Machine-learned estimates follow: all values approximate what the named method would give, and none is a calculation or measurement. Some random noise has been added.

If you need the relaxed film-substrate work of separation for In(101) in contact with Al-ended γ-LiAlO2-type LiAlO2(101) across an interface containing 12.0 Cl atoms per square nanometre (remark: this method failed a lab check: a work of adhesion's change between two substrates), estimated r2SCAN+rVV10 gives 1.4 J/m2.
For the first-neighbour pair formed by one Sb atom in place of a host Si atom and Zr at an interstitial site in SiGe, ordered as zinc blende (the real alloy is random) (remark: all defects neutral), we find the estimated HSE06 defect-pair binding energy to be 0.2 eV.
As for a single Na interstitial immediately neighbouring Sn substituting for Si in Si (remark: all defects neutral), the defect-pair binding energy with estimated HSE06 comes out at 0.34 eV.
Estimated HSE06 puts the binding energy (separated minus paired, all defects neutral) for a pair of adjacent defects in β-Si3N4 comprising As substituting for N and the Ti interstitial at 0.3 eV.
When MgGa2O4(001) (spinel structure) covered first with Ti at a coverage of 0.60 ML and then with Rh(001) (remark: not checked against measurements) is treated with estimated r2SCAN, the interfacial work of separation is 3.2 J/m2.
